The following values are all machine-learning estimates of the named functional's results, rather than calculations or measurements. Some random noise has been added.

Checked the ML-estimated DFT-HSE06 binding energy (positive = bound) for neutral defects for a substitutional Ga impurity at the Si site complexed with vanadium in an interstitial position in zinc-blende Si0.5Ge0.5 (atomically ordered alloy) and got 1.5 eV.
The ML-estimated DFT-HSE06 number for the neutral-interstitial binding energy of an interstitial Mn atom bound to the vacancy-dopant cluster C3V in Si is 2.90 eV.
If you need the capture energy (drop in energy on adding one neutral interstitial to the neutral cluster) for the Fe interstitial trapped by the vacancy-dopant cluster P4V in diamond cubic Si, ML-estimated DFT-HSE06 gives about 3.1 eV.
Checked the ML-estimated DFT-HSE06 binding energy (positive if they attract) (between neutral defects) for vanadium on Ge's site next to interstitial Co in zinc-blende SiGe (F-43m, an ordered alloy) and got 1.4 eV.
Question: For a Cu-on-Si substitution next to a B-on-Si substitution ($\mathrm{Cu_{Si}}$–$\mathrm{B_{Si}}$) in zincblende Si$_{0.5}$Ge$_{0.5}$ (ordered arrangement of the alloy atoms), what is the pair binding energy (neutral defects, > 0 is attractive) in ML-estimated DFT-HSE06? Answer: 0.0 eV.
Evaluating the binding energy of the complex (neutral defects, positive means attraction) for a substitutional Ga atom paired with a substitutional Nb atom in diamond cubic Si (No. 227) with ML-estimated DFT-HSE06 gives 1.1 eV.
The ML-estimated DFT-HSE06 E_b (> 0 is attractive) for neutral pair from neutral constituents for the P_Si–S_i pair in diamond cubic Si is 0.8 eV.
At the ML-estimated DFT-HSE06 level, the interstitial trapping energy for N at an interstitial site added to a vacant site bordered by one Sb in substitutional positions in α-germanium (remark: all defects neutral) is about 2.9 eV.
